Output of a DFT surrogate for materials that may not exist (not first-principles results).

[ML-DFT (r2SCAN)] La6VO12 (R-3): vibrational free energy at 600 K = -94 meV per atom
[ML-DFT (r2SCAN)] Ca2SiB2O7 (P-421m): vibrational free energy at 600 K = 24 meV per atom
[ML-r2SCAN+rVV10] ZrCdAg₂S₄ (Pmn2₁): vibrational free energy at 600 K = -188 meV per atom
[ML-r2SCAN+rVV10] CaHCl (P4/nmm): vibrational free energy at 600 K = -43 meV per atom
[ML-r2SCAN+rVV10] YAsIn (Pnma): vibrational free energy at 600 K = -200 meV per atom
[ML-DFT (r2SCAN)] In₂Ti (Fddd): vibrational free energy at 600 K = -188 meV per atom
[ML-DFT (r2SCAN)] TiPtBa₂O₆ (P2₁/c): vibrational free energy at 600 K = -75 meV per atom
[ML-DFT (r2SCAN)] Ca₂ScO₃H (Pnma): vibrational free energy at 600 K = -28 meV per atom
[ML-DFT (r2SCAN)] Co₄YB₄ (P4₂/nmc): vibrational free energy at 600 K = -42 meV per atom
[ML-r2SCAN+U] W₂TlO₆ (C2/m): vibrational free energy at 600 K = -75 meV per atom
[ML-DFT (r2SCAN)] In₂AgSe₄ (P-42m): vibrational free energy at 600 K = -220 meV per atom
[ML-DFT (r2SCAN)] ZnLa₄Si₃O₁₃ (P6₃): vibrational free energy at 600 K = -43 meV per atom
[ML-DFT (r2SCAN)] AgCuNa₁₀F₁₆ (Cmmm): vibrational free energy at 600 K = -102 meV per atom
[ML-r2SCAN+rVV10] ZrAs₂Se₇ (Fddd): vibrational free energy at 600 K = -185 meV per atom
[ML-DFT (r2SCAN)] CdBiO₂I (P4mm): vibrational free energy at 600 K = -158 meV per atom
[ML-r2SCAN+rVV10] Mn₃Sc₂As₂P₃S₁₅ (R3): vibrational free energy at 600 K = -116 meV per atom
[ML-r2SCAN+rVV10] SnZnO (P1): vibrational free energy at 600 K = -150 meV per atom
[ML-r2SCAN+rVV10] BiRa₃Se₃F₃ (Pnma): vibrational free energy at 600 K = -208 meV per atom
[ML-DFT (r2SCAN)] Zn3CoSe4 (P-4m2): vibrational free energy at 600 K = -170 meV per atom
[ML-DFT (r2SCAN)] Na3Li3Sc2F12 (Ia-3d): vibrational free energy at 600 K = -80 meV per atom
[ML-DFT (r2SCAN)] Ni₁₂LaB₆ (Cmc2₁): vibrational free energy at 600 K = -70 meV per atom
[ML-DFT (r2SCAN)] Ga₅Y₂Ca₃Ge₅ (P6₃/mmc): vibrational free energy at 600 K = -175 meV per atom
[ML-r2SCAN+rVV10] PaMg₂K₃Se₆ (C2/m): vibrational free energy at 600 K = -187 meV per atom
[ML-DFT (r2SCAN)] triclinic CaGe₂O₅: vibrational free energy at 600 K = -23 meV per atom
[ML-r2SCAN+rVV10] Hg2CdTeSe2 (Cmc21): vibrational free energy at 600 K = -264 meV per atom
[ML-r2SCAN+rVV10] Ti2PdSe2S4 (C2/m): vibrational free energy at 600 K = -118 meV per atom
[ML-r2SCAN+rVV10] GePTe3 (P-31m): vibrational free energy at 600 K = -209 meV per atom
[ML-r2SCAN+rVV10] Sr₃BAsS₇ (Pnma): vibrational free energy at 600 K = -134 meV per atom
[ML-DFT (r2SCAN)] Pb₃Rb₁₄K₂O₁₄ (Immm): vibrational free energy at 600 K = -175 meV per atom
[ML-r2SCAN+rVV10] SnTeSe (P1): vibrational free energy at 600 K = -234 meV per atom
[ML-r2SCAN+rVV10] C7H6Br2N4Zn (P21/c): vibrational free energy at 600 K = 90 meV per atom
[ML-DFT (r2SCAN)] HgDy₂O₄ (C2/m): vibrational free energy at 600 K = -91 meV per atom